{"compound": "AuCdAlS3", "space_group": "Cm", "method": "ML-r2SCAN meta-GGA", "electron polaron binding energy E_p [meV]": 21}
{"compound": "cubic CsPbBr3 (110)/rhombohedral Ba2BiSbO6 (10-14) interface", "method": "ML-r2SCAN+rVV10", "shortest interatomic distance across the interface [Å]": 2.3}
{"compound": "Mg6Ga4Ir2Pd7Ru2", "space_group": "P6/mmm", "method": "ML-r2SCAN meta-GGA", "spectral reflectance R(λ) at 450 nm [%]": 53}
{"compound": "CaZn2Ga2", "space_group": "P6_3/mmc", "method": "ML-r2SCAN meta-GGA", "interband imaginary permittivity ε″ at 5 eV": 5.4}